Surrogate-model predictions for real and hypothetical materials (not first-principles results)

According to ML-DD-RSH-CAM, an I atom occupying a S lattice site (I_S) in Ga2Se2S in I4_1md, No. 109 (remark: further charges may be stable) has a transition level above valence band (+1/0) of 2.53 eV.

At the ML-r2SCAN meta-GGA level, Ti10Mn3Ni2Mo4Au3 in R3m, No. 160 shows a predicted band gap of 0.00 eV.

According to ML-r2SCAN meta-GGA, Zn2ZrON2 in P63mc has a hole mass of 1.30 m_e.

According to ML-r2SCAN meta-GGA, ordered CsDyBeTe1.5Se1.5 in C2/c, No. 15 has a mean lattice thermal conductivity with one isotope of each element at 300 K by the Boltzmann equation in r2SCAN of 0.92 W/(m K).

At the ML-r²SCAN and r²SCAN+rVV10 level, CaAg2SnSe2O2 in C2, No. 5 shows a static dielectric constant of 14.4.

According to ML-r²SCAN with HSE06 band edges, a Li atom occupying a Sr lattice site (Li_Sr) in Sr4AlNbO8 in P2_1/c, No. 14 (under the most favorable growth conditions for the defect) (remark: further charges may be stable) has a formation energy with Fermi level in mid gap of 0.68 eV.

At the ML-r2SCAN meta-GGA level, a (001)-oriented surface of OsPdGa2 in P4/mmm, No. 123 shows a work function of 4.20 eV.

According to ML-r2SCAN meta-GGA, Ca2AlNbO6 in R3 has an electron effective mass of 3.2 m_e.

According to ML-r2SCAN meta-GGA, a (131)-oriented surface of Mg2IrO4 in Cmmm, No. 65 has an ionization potential of 4.65 eV.

At the ML-r²SCAN+rVV10 level, AgCd8Zn3Te12 in P1, No. 1 shows a bulk modulus of 45.3 GPa.

According to ML-r2SCAN meta-GGA, a (100)-oriented surface of ordered Zr0.125Ti0.875O2 in P1, No. 1 has an ionization potential of 7.68 eV.

At the ML-r²SCAN+U level, SrV3O8 in C2/c, No. 15 shows a formation energy of -2.64 eV/atom.

According to ML-r²SCAN+rVV10, glassy Ti0.13Te0.42Se0.45 (remark: a learned potential made the glass) has a Young's modulus of 20.6 GPa.

According to ML-r²SCAN+rVV10, C9H16Cl3O2As in P2_1, No. 4 has an electron effective mass of 6.0 m_e.

At the ML-r2SCAN meta-GGA level, a dilute V impurity in platinum in Fm-3m, No. 225 shows a heat of solution from its element of -2.62 eV.

At the ML-DD-RSH-CAM with spin-orbit coupling level, K3Na6Mg12GaP12 in Cmcm, No. 63 shows a predicted band gap of 2.39 eV.

According to ML-r²SCAN+rVV10, glassy Zr0.45Si0.41P0.14O2.07 (remark: a learned potential made the glass) has a formation energy of -3.17 eV/atom.

According to ML-DFT (PBEsol), a (310)-oriented surface of PoGe3O in Pm-3m, No. 221 has a work function of 4.36 eV.

According to ML-r2SCAN meta-GGA, Tl in Ta at 600 K has a free energy of segregation to grain boundaries of -0.53 eV.

At the ML model of a dielectric-dependent hybrid + SOC level, the β-Al1.25In0.5Ga0.25O3/β-Ga2O3 interface on β-Al1.25Ga0.75O3(001) (remark: this method failed a lab check) shows a hole barrier from the first layer into the second of -0.01 eV.

According to ML-r2SCAN meta-GGA, Re4Si7 in Cm, No. 8 has a shear modulus of 174 GPa.

At the ML-r2SCAN meta-GGA level, NbSi2 on ZnO(000-1) shows an interface energy of -0.05 J/m².

At the ML model of a learned potential level, glassy La0.51Si0.45Al0.04O1.725 shows a density of 4.64 g/cm³.

At the ML-r²SCAN with HSE06 band edges level, Si on Ga's site in CuCdGaS3 in Cm (remark: further charges may be stable) shows a transition level above valence band (+1/0) of 1.39 eV.

According to ML-r2SCAN meta-GGA, HfMg40Ga7Sn8 in Pmma, No. 51 has a formation energy of -0.13 eV/atom.

According to ML-HSE06 + SOC, the Ge1−xSnx (x = 0.125)/Si1−xGex (x = 0.375) interface on Si0.5Ge0.5(001) (remark: this method failed a lab check) has a hole barrier from the first layer into the second of 0.86 eV.

At the ML-r²SCAN+rVV10 with HSE06 band edges level, CaI2(0001)/Si2N2O(010) shows a valence offset (film less substrate) of 0.26 eV.

At the ML-r²SCAN+rVV10 level, RuAl(110) on Ta2Si(112) (CuAl2 structure) (remark: this method failed a lab check) shows a work of separation of 4.34 J/m².

According to ML-r²SCAN+rVV10, amorphous Ni65Al22Hf13 oxide (remark: a learned potential made the glass) has a Young's modulus of 124 GPa.

According to an ML model of a learned potential, glassy silicon scandium yttrium oxynitride (Sc/(Si+Sc+Y) = 0.21, Y/(Si+Sc+Y) = 0.03, N/(N+O) = 0.06) has a density of 2.59 g/cm³.

According to ML-r²SCAN+rVV10, a (0001)-oriented surface of TaMoTcSe6 in P6_3/m, No. 176 has an ionization potential of 5.46 eV.

At the ML-RPBE level, a (001)-oriented surface of Sc2Ti2V11Ru3 in C2, No. 5 shows an adsorption energy of H by RPBE of -0.92 eV.